According to ML-HSE06 with spin–orbit coupling, the In$_{0.6875}$Al$_{0.3125}$As$_{0.6875}$Sb$_{0.3125}$/AlAs interface on GaSb(001) (remark: this method failed a lab check) has a conduction-band offset (AlAs minus In$_{0.6875}$Al$_{0.3125}$As$_{0.6875}$Sb$_{0.3125}$) of 0.29 eV. At the ML-HSE06 with spin–orbit coupling level, the In$_{0.9375}$Ga$_{0.0625}$As$_{0.5625}$P$_{0.4375}$/InP interface on In$_{0.75}$Al$_{0.25}$As(001) (remark: this method failed a lab check) shows a conduction-band offset (InP minus In$_{0.9375}$Ga$_{0.0625}$As$_{0.5625}$P$_{0.4375}$) of 0.26 eV.